* SrLa2Mn2TeO11 (101) in Pnma: ML-RPBE DFT-RPBE adsorption energy E_ads of S 0.12 eV
* In0.75Ga0.25As0.5P0.5/In0.125Al0.75Ga0.125As0.1875Sb0.8125 on GaP0.125Sb0.875(110): ML-HSE06 + SOC (remark: this method failed a lab check) conduction band step from In0.75Ga0.25As0.5P0.5 to In0.125Al0.75Ga0.125As0.1875Sb0.8125 1.12 eV
* Ni3AgSi6 in R-3m: ML-r²SCAN bulk modulus K 152 GPa
* Sr8Pd2Au (11-1) in C2/m: ML-r²SCAN E_vac − EF 2.50 eV
* magnesium boronitride (Mg3BN3) in P4/mmm, interstitial H atom, at the chemical potential limit most favorable to the defect: ML-r2SCAN with HSE06 band edges (remark: further charges may be stable) defect formation enthalpy with the Fermi energy at midgap 0.29 eV
* Sc9HfAl2 in P4/mmm: ML-r²SCAN ωp 1.93 eV
* W(110) coating on RhSi(001): ML-r2SCAN+rVV10 (remark: this method failed a lab check) work of separation W_sep 4.37 J m-2
* amorphous N71B29 oxide: ML-r2SCAN+rVV10 (remark: a learned potential made the glass) E-modulus 38.2 GPa
* DyPdCd2 in Cmcm, (170) surface: ML-r²SCAN E_vac − EF 3.60 eV
* Ba2SiP2 in P2_1/c, missing Si atom: ML-HSE (remark: further charges may be stable) (0/-1) charge transition level above the VBM 0.84 eV
* Sr2DyNbO6 in P21/c, at 300 K: ML-r²SCAN kL (no isotope scattering) 2.75 W m-1 K-1
* Mg2Bi2Pd10O in P-6c2: ML-HSE estimated band-gap energy 0.00 eV
* Si4SeO (010) in P2/c: ML-r2SCAN+rVV10 surface energy γ 0.51 J m-2
* I4/mmm Li2CN2(101)/F-43m CdS(110) heterojunction: ML-r2SCAN+rVV10 with HSE06 band edges valence band step from CdS to Li2CN2 -0.04 eV
* amorphous Sb56Ge20Te24: ML-r2SCAN+rVV10 (remark: a learned potential made the glass) density (d) 5.94 g/cm³
* KSmMnSe3 in Cmcm: ML-r²SCAN bulk modulus K 24.9 GPa